Surrogate-model predictions

estimated DFT-HSE06 gives the complex formed by manganese replacing hafnium and lanthanum replacing hafnium (Mn_{Hf}–La_{Hf}) in ferroelectric orthorhombic hafnium oxide a binding energy (Fermi level in the middle of the gap, positive means attraction) of 0.14 eV.
ML-predicted DFT-HSE06 predicts that the complex formed by oxygen replacing carbon and chromium replacing silicon (O_{C}–Cr_{Si}) in 4H-silicon carbide has a binding energy (Cr_{Si}⁰ + O_{C}²⁺ -> (Cr_{Si}-O_{C})²⁺, positive means attraction) of 0.83 eV.
ML-predicted DFT-HSE06 gives the complex formed by magnesium replacing aluminum and chlorine replacing oxygen (Mg_{Al}–Cl_{O}) in θ-alumina a binding energy (neutral pair from neutral constituents, positive means attraction) of 6.88 eV.
ML-predicted DFT-HSE06 predicts that N on O's site next to interstitial O in monoclinic ZrO2 (space group P21/c) has a binding energy (neutral pair from neutral constituents, positive means attraction) of 1.33 eV.
ML-DFT-HSE06 predicts that the complex formed by an interstitial hydrogen atom and silicon replacing oxygen (H_{i}–Si_{O}) in anatase titanium dioxide (remark: shallow levels aren't counted) has a (7+/5+) defect level above the top of the valence band of 2.22 eV.
ML-DFT-HSE06 predicts that the complex formed by tungsten replacing gallium and magnesium replacing zinc (W_{Ga}–Mg_{Zn}) in IGZO (space group P2/m) (an ordered alloy) (remark: shallow levels aren't counted) has a (3+/2+) defect level above the top of the valence band of 1.99 eV.
surrogate DFT-HSE06 predicts that the complex formed by an interstitial potassium atom and an antimony substitutional (K_{i}–Sb_{Si}) in diamond cubic silicon (space group Fd-3m) has a binding energy (Fermi level in the middle of the gap, positive means attraction) of -0.35 eV.
ML-DFT-HSE06 predicts that the complex formed by carbon replacing nitrogen and silver replacing gallium (C_{N}–Ag_{Ga}) in α-gallium nitride has a binding energy (Ag_{Ga}⁻ + C_{N}⁻ -> (Ag_{Ga}-C_{N})²⁻, positive means attraction) of 0.05 eV.
surrogate DFT-HSE06 gives the complex formed by an oxygen interstitial and indium replacing germanium (O_{i}–In_{Ge}) in hexagonal germanium dioxide a binding energy (neutral pair from neutral constituents, positive means attraction) of 1.77 eV.